A fitted model's guesses for known or invented materials:

With ML-r²SCAN+rVV10, we obtain for the (0001) surface of rhombohedral RbPaP2 (space group R-3m) a surface energy of 0.58 J/m2.
With ML-r2SCAN, we obtain for the (130) surface of orthorhombic Ga5Si3 (space group Pbam) a surface energy of 0.69 J/m2.
Calculations on the (101) surface of tetragonal CaSc11 (space group I41/amd) with ML-r2SCAN yield a surface energy of 1.13 J/m2.
With ML-r²SCAN+rVV10, we obtain for the (010) surface of triclinic TiAlTlPO6 (space group P1) a surface energy of 0.55 J/m2.
Calculations on the (110) surface of tetragonal Ni6SnTeSe (space group I4mm) with ML-r²SCAN+rVV10 yield a surface energy of 1.11 J/m2.
Calculations on the (001) surface of triclinic Li4Ti2V3O10 (space group P-1) with ML-r²SCAN+U yield a surface energy of 0.98 J/m2.
With ML-r2SCAN, we obtain for the (011) surface of monoclinic Cd2SiS4 (space group P21) a surface energy of 0.31 J/m2.
Calculations on the (112) surface of K4MoO5 (space group I-4m2) with ML-r2SCAN yield a surface energy of 0.29 J/m2.